Estimates, from a fitted model

For each compound: ML-estimated bulk modulus B [GPa]; ML-estimated Debye temperature [kelvin]; ML-estimated thermal conductivity λ [W/(m K)]; ML-estimated hardness [HV]; ML-estimated coefficient of linear thermal expansion [10⁻⁶/K]
SrCaAsF = 48.7 313 2.2 356 19
Nb$_{0.515}$Sb$_{0.515}$Te$_2$ = 40.6 171 2.6 144 14
Ce$_3$NbIn$_2$C$_2$ = 83 251 4.5 432 10
SmGa = 63 275 9 317 14
SrMnSeO$_6$ = 108 452 3.7 548 9
GeCO3 = 14.4 273 7.8 423 18
MgY2O4 = 136 535 5.2 847 9
CaTi$_4$Zn$_3$O$_{12}$ (Im-3, no. 204) = 199 616 2.6 979 10